Predictions of a model fitted to DFT for known or invented materials (not simulated directly)

interface of K$_{0.5}$Na$_{0.5}$NbO$_{3}$ with BaSnO$_{3}$, pseudomorphic on GdScO$_{3}$(001) by an ML model of a dielectric-dependent hybrid+SOC (remark: this method failed a lab check) -> conduction band offset E$_{c}$(BaSnO$_{3}$) − E$_{c}$(K$_{0.5}$Na$_{0.5}$NbO$_{3}$) 0.11 eV
interface of NaTa$_{0.25}$Sb$_{0.75}$O$_{3}$ with LaAlO$_{3}$, pseudomorphic on Na$_{0.5}$Ag$_{0.5}$Ta$_{0.5}$Nb$_{0.5}$O$_{3}$(001) by an ML model of a dielectric-dependent hybrid+SOC (remark: this method failed a lab check) -> conduction band offset E$_{c}$(LaAlO$_{3}$) − E$_{c}$(NaTa$_{0.25}$Sb$_{0.75}$O$_{3}$) 1.72 eV
LaAl0.75Sc0.25O3/NaTa0.5Sb0.5O3 on SrTiO3(001) by an ML model of a dielectric-dependent hybrid+SOC (remark: this method failed a lab check) -> conduction band offset E$_{c}$(NaTa$_{0.5}$Sb$_{0.5}$O$_{3}$) − E$_{c}$(LaAl$_{0.75}$Sc$_{0.25}$O$_{3}$) -1.21 eV
interface of La$_{0.5}$Y$_{0.5}$Sc$_{0.75}$Lu$_{0.25}$O$_{3}$ with PbZrO$_{3}$, pseudomorphic on SrTiO$_{3}$(001) by an ML model of a dielectric-dependent hybrid+SOC (remark: this method failed a lab check) -> conduction band offset E$_{c}$(PbZrO$_{3}$) − E$_{c}$(La$_{0.5}$Y$_{0.5}$Sc$_{0.75}$Lu$_{0.25}$O$_{3}$) -2.60 eV